Learned estimates of DFT results for materials that may not exist (not calculations)

ML-r2SCAN+rVV10 run on 1L α-In₂Se₃ (octahedral indium down) supported on niobium nitride (100) finished: unrelaxed work of separation W_sep = 1.88 J m⁻²